Surrogate-model predictions for known or invented materials (not calculations)

Task: estimate the ML-HSE06+D3 result for Zr8Zn7CoO24 (R-3).
Answer: predicted band gap 4.7 eV

Q: What does ML-HSE06 give for LiCaAs (F-43m)?
A: The predicted band gap is 2.2 eV.

Q: What does ML-HSE06 give for YWO6N (Cmce)?
A: The predicted band gap is 4.6 eV.

Task: estimate the ML-DD-r²SCANH with spin-orbit coupling result for ZnRb2Te2 (Ibam).
Answer: predicted band gap 3.6 eV

Task: estimate the ML-HSE06 result for Pb2HgWO6 (P21/c).
Answer: predicted band gap 3.1 eV

Q: What does ML-HSE06 give for HfNp2SnS6 (R3)?
A: The predicted band gap is 1.7 eV.

Task: estimate the ML-GW (G₀W₀@r²SCAN) result for KGe3AsF13 (P2/m).
Answer: predicted band gap 6.8 eV

Task: estimate the ML-HSE06 result for MoKO3 (Pm-3m).
Answer: predicted band gap 0.0 eV

Q: What does ML-HSE06 give for Ag3TcRe2Ba6O18 (Pnma)?
A: The predicted band gap is 1.6 eV.

Task: estimate the ML-HSE06 result for RbBa3Ir6O19 (R3).
Answer: predicted band gap 0.4 eV

Task: estimate the ML-HSE06+D3 result for ThSrLi2Se4 (P2/m).
Answer: predicted band gap 2.4 eV

Task: estimate the ML-HSE06 result for GaAcO3 (Pm-3m).
Answer: predicted band gap 4.8 eV